Surrogate-model predictions for known or invented materials

When the LiGaO$_{2}$(010)/Sr(111) interface is calculated with ML-r2SCAN+rVV10 (remark: this method failed a lab check), the min(W$_{sep}$, 2γ_metal) is 0.9 J/m². We ran ML-r2SCAN+rVV10 on the B$_{2}$O$_{3}$(01$\bar{1}$1)/K(110) interface (remark: this method failed a lab check) and found that its min(W$_{sep}$, 2γ_metal) is 0.19 J/m². We ran ML-r2SCAN+rVV10 on the MoSi$_{2}$(001)/Pb(111) interface (remark: this method failed a lab check) and found that its min(W$_{sep}$, 2γ_metal) is 0.9 J/m². We ran ML-r2SCAN+rVV10 on the LiTaO$_{3}$(11$\bar{2}$0)/In(101) interface (remark: this method failed a lab check) and found that its min(W$_{sep}$, 2γ_metal) is 0.5 J/m². We ran ML-r2SCAN+rVV10 on Re(0001) on WC-ended W2C(110) (ζ-Fe2N structure) (remark: this method failed a lab check) and found that its min(W$_{sep}$, 2γ_metal) is 5 J/m². We ran ML-r2SCAN+rVV10 on the HfSi(111)/Au(111) interface (remark: this method failed a lab check) and found that its min(W$_{sep}$, 2γ_metal) is 2.5 J/m². When the Ca-terminated CaTiO$_{3}$(010)/Mg(0001) interface is calculated with ML-r2SCAN+rVV10 (remark: this method failed a lab check), the min(W$_{sep}$, 2γ_metal) is 0.9 J/m². We ran ML-r2SCAN+rVV10 on the K-terminated KMgF$_{3}$(001)/CuPd(110) interface (remark: this method failed a lab check) and found that its min(W$_{sep}$, 2γ_metal) is 0.41 J/m².